Estimates for ideal, clean interfaces

surrogate r2SCAN+rVV10 gives the FeAl6(001)/Ag2F(01-11) interface an ideal work of separation (W_sep) of 2.28 J/m².
surrogate r2SCAN+rVV10 gives the TiAl3(112)/Os(10-11) interface an ideal work of separation (W_sep) of 5.56 J/m².
surrogate r2SCAN+rVV10 gives the Ge(100)/SrWO4(101) interface an ideal work of separation (W_sep) of 0.45 J/m².
surrogate r2SCAN+rVV10 gives the NbFeSb(100)/PtAs2(100) interface an ideal work of separation (W_sep) of 2.76 J/m².
surrogate r2SCAN+rVV10 predicts that Cmmm Nb5B6(010) on P4/mbm RbAlF4(001) (remark: this method failed a lab check: work of separation) has an ideal work of separation (W_sep) of 0.16 J/m².
surrogate r2SCAN+rVV10 gives the ZrTe(10-11)/Cu3Au(110) interface an ideal work of separation (W_sep) of 2.72 J/m².
surrogate r2SCAN+rVV10 gives the YPt2(110)/NaLuS2(10-14) interface (remark: this method failed a lab check: work of separation) an ideal work of separation (W_sep) of 1.6 J/m².
surrogate r2SCAN+rVV10 predicts that the MoGe2(100)/hexagonal CdSe(10-10) interface (remark: this method failed a lab check: work of separation) has an ideal work of separation (W_sep) of 1.27 J/m².
surrogate r2SCAN+rVV10 predicts that P63/mmc Sr(10-10) on R-3m Y2C(10-14) has an ideal work of separation (W_sep) of 0.95 J/m².
surrogate r2SCAN+rVV10 gives the Ni(110)/Ag2BaSnS4(001) interface (remark: this method failed a lab check: work of separation) an ideal work of separation (W_sep) of 2.42 J/m².
surrogate r2SCAN+rVV10 gives the Ag(100)/In4Se3(010) interface (remark: this method failed a lab check: work of separation) an ideal work of separation (W_sep) of 0.6 J/m².
surrogate r2SCAN+rVV10 gives Fm-3m InTe(111) on Pm-3m Ni3Ge(111) an ideal work of separation (W_sep) of 1.92 J/m².
surrogate r2SCAN+rVV10 gives the NbAu2(10-10)/NbRh3(111) interface an ideal work of separation (W_sep) of 5.17 J/m².
surrogate r2SCAN+rVV10 gives Pm-3m CsBr(110) on Pbcn Rh2O3(001) an ideal work of separation (W_sep) of 0.86 J/m².
surrogate r2SCAN+rVV10 predicts that the Cr(100)/VP(10-10) interface has an ideal work of separation (W_sep) of 3.51 J/m².
surrogate r2SCAN+rVV10 predicts that the NbSe2(0001)/Nb4AlC3(0001) interface has an ideal work of separation (W_sep) of 2.49 J/m².
surrogate r2SCAN+rVV10 gives the PbS(110)/AgBr(110) interface an ideal work of separation (W_sep) of 0.93 J/m².
surrogate r2SCAN+rVV10 gives the Ta2C(0001)/CrI3(0001) interface (remark: this method failed a lab check: work of separation) an ideal work of separation (W_sep) of 1.36 J/m².
surrogate r2SCAN+rVV10 predicts that Pm-3m FeNi3(111) on I4/mmm Pa(110) has an ideal work of separation (W_sep) of 4.96 J/m².
surrogate r2SCAN+rVV10 gives the V3Ge(100)/MgWO4(010) interface (remark: this method failed a lab check: work of separation) an ideal work of separation (W_sep) of 1.73 J/m².
surrogate r2SCAN+rVV10 gives the Mo3B2(100)/CdCN2(01-12) interface (remark: this method failed a lab check: work of separation) an ideal work of separation (W_sep) of 1.64 J/m².
surrogate r2SCAN+rVV10 predicts that the TmAu(100)/Ca3BN3(110) interface (remark: this method failed a lab check: work of separation) has an ideal work of separation (W_sep) of 1.65 J/m².
surrogate r2SCAN+rVV10 predicts that Pm-3m AuZn(110) on P-62m Pt2Ge(11-21) has an ideal work of separation (W_sep) of 2.53 J/m².
surrogate r2SCAN+rVV10 predicts that the Nb3Te(111)/Rh(111) interface has an ideal work of separation (W_sep) of 4.82 J/m².
surrogate r2SCAN+rVV10 gives the Pd(110)/InBi(001) interface an ideal work of separation (W_sep) of 2.76 J/m².
surrogate r2SCAN+rVV10 predicts that the TaSb2(001)/Ta2Se3(10-1) interface has an ideal work of separation (W_sep) of 1.16 J/m².
surrogate r2SCAN+rVV10 predicts that Cmcm SrSn(010) on R-3m BaSiF6(11-20) (remark: this method failed a lab check: work of separation) has an ideal work of separation (W_sep) of 0.49 J/m².
surrogate r2SCAN+rVV10 gives the Li(110)–corundum-structured In2O3(01−12) interface (remark: this method failed a lab check: a work of adhesion's change between two substrates) a separation work of 2.32 J/m².
surrogate r2SCAN+rVV10 gives the SrRuO3(010)/SrPo(100) interface (remark: this method failed a lab check: work of separation) an ideal work of separation (W_sep) of 1.24 J/m².
surrogate r2SCAN+rVV10 gives Pnma Ir2Si(100) on P63/mmc Hf3Al3C5(0001) an ideal work of separation (W_sep) of 4.5 J/m².
surrogate r2SCAN+rVV10 gives the ScNi2(111)/SrTl(111) interface an ideal work of separation (W_sep) of 2.13 J/m².
surrogate r2SCAN+rVV10 predicts that P-62m Pt2Ge(10-11) on P2/c ScTaO4(11-1) (remark: this method failed a lab check: work of separation) has an ideal work of separation (W_sep) of 1.12 J/m².